Estimates for ideal, clean interfaces

Formula & Functional & Remark & Ideal work of separation [J/m²] \\
\hline
tetragonal CoPt(101) deposited on trigonal BaMg₂As₂(101̄1) & ML-estimated r2SCAN+rVV10 & this method failed a lab check: work of separation & 1.4 \\
hexagonal WN(0001) deposited on fcc Al(110) & ML-estimated r2SCAN+rVV10 & - & 4.3 \\
Fm-3m LaMg3(111) on Pn-3m SiC2N4(111) & ML-estimated r2SCAN+rVV10 & this method failed a lab check: work of separation & 1.6 \\
orthorhombic NbB(010) deposited on cubic AlP(110) & ML-estimated r2SCAN+rVV10 & this method failed a lab check: work of separation & 2.9 \\